Ag3ISe3Te in R3m, No. 160; ML-r2SCAN+rVV10; mean electron mass 0.30 m_e
HfNi2Si2/Si(100) stack, with Au segregated at the interface; ML-r²SCAN; interface energy 1.20 J/m²
Ga8Pd in I4/mmm, No. 139; ML-r²SCAN; shear modulus 10.8 GPa
Pd(001) on B-ended HfB2(0001) (aluminium diboride structure); ML-r2SCAN+rVV10 (remark: this method failed a lab check); work of separation 4.83 J/m²
CoHfScZn in P4mm, No. 99; ML-r²SCAN; phonon-limited resistivity at 300 K 27.4 μΩ cm
C2GeIn4Zr in Pma2, No. 28; ML-r²SCAN; bulk modulus 68 GPa
LiYF4(112) with a Rh(001) overlayer; ML-r2SCAN+rVV10 with HSE06 band edges; electron barrier 4.52 eV
In0.1875Ga0.8125As0.0625Sb0.9375/In0.3125Al0.1875Ga0.5As0.4375Sb0.5625 on In0.875Ga0.125As(001); ML-HSE06 + spin-orbit coupling (remark: this method failed a lab check); electron barrier from the first layer into the second -0.13 eV
VSb(PO4)2 in P21; ML-r2SCAN+U; hole mass 10.7 m_e
LaBO3 in P21/m, Tm on La's site; ML-r2SCAN with HSE06 band edges (remark: further charges may be stable; 4f levels left out); transition level above valence band (+1/0) 0.77 eV
Ga0.1875In0.8125As–Al0.25In0.75As heterointerface on a (001) InP substrate; ML-HSE06 + spin-orbit coupling (remark: this method failed a lab check); electron barrier from the first layer into the second 0.32 eV
Ag2B in Pnnm, No. 58, (1 2 0) slab; ML-GGA-PBEsol; work function 4.63 eV
TeScON glass (32.7 at.% Te, 4 at.% Sc, 46.8 at.% O and 16.4 at.% N); ML-r²SCAN (remark: a learned potential made the glass); estimated gap with tail states 1.94 eV
Se-Te-Ge-Sn glass (32 at.% Te, 13 at.% Ge and 10 at.% Sn, balance Se); ML-r2SCAN+rVV10 (remark: a learned potential made the glass); density 4.96 g/cm³
GeMn in Pnma, No. 62, (2 1 0) slab; ML-r²SCAN; work function 4.43 eV
KO3S2 in Cc, No. 9, H interstitial defect; ML-r2SCAN with HSE06 band edges (remark: further charges may be stable); transition level above valence band (+1/0) 2.39 eV
Cu6La4MnS10 in P-1, No. 2, neutral La monovacancy, under lanthanum-rich conditions; ML-r²SCAN; defect formation energy 7.29 eV
In0.5Ga0.5As0.9375Sb0.0625–GaSb0.6875As0.3125 heterointerface on a (001) InP substrate; ML-HSE06 + spin-orbit coupling (remark: this method failed a lab check); electron barrier from the first layer into the second 0.57 eV
amorphous Zn67Sb18Ga8Mg7 oxide; ML-r2SCAN+rVV10 (remark: a learned potential made the glass); formation energy -1.72 eV/atom
PdBi2/1L-PtTe2 contact; ML-r2SCAN+rVV10; unrelaxed work of separation 0.46 J/m²
Al2Ge3La11Mg12Rh3 in Imm2, No. 44; ML-r²SCAN; energy of formation -0.48 eV/atom
Ba3Zr2O7 in I4/mmm, Cs on Ba's site, in the growth that favours it most; ML-r2SCAN with HSE06 band edges (remark: further charges may be stable); formation energy with Fermi level in mid gap -0.08 eV
AsI2SbZn4 in I-42m, No. 121; ML-r2SCAN+rVV10; mean electron mass 0.142 m_e
BaTiO3–PbTiO3 heterointerface on a (001) K0.5Ag0.5NbO3 substrate; an ML model of a dielectric-dependent hybrid + spin-orbit coupling (remark: this method failed a lab check); hole barrier from the first layer into the second -0.88 eV